A machine-learned model estimated all of the following values to approximate the stated functional; they are not calculations or measurements. Some random noise has been added.

Density functional theory with surrogate DFT (r2SCAN) puts the relaxed interfacial work of separation for the Ru(0001)/CaF2(111) interface with 11.2 atoms/nm² of chlorine (remark: not checked against measurements) at 0.15 J/m2.
With surrogate hybrid DFT (HSE06), the pair binding energy for neutral defects (positive = bound) for the H_Si-Co_i associate in diamond cubic silicon is about 3.7 eV.
In this work, the relaxed separation energy per unit area for Pb(001)/NiSi(111) with 4.4e14 nitrogen atoms per square centimetre between film and substrate (remark: not checked against measurements) at the surrogate DFT (r2SCAN) level is 0.6 J/m2.
For the interface segregation energy (lowest-energy interface site minus semiconductor bulk site) of a substitutional carbon atom at the SiGe(100) face beneath a layer of ScIn3 (remark: an idealized interface), surrogate DFT (r2SCAN) yields -0.59 eV.
